Compound  Symmetry  Functional  Real part of the refractive index
Sr3Si2O7  I4/mmm  ML-HSE06  1.85
Na3GaO3  P21/c  ML-r²SCAN  1.656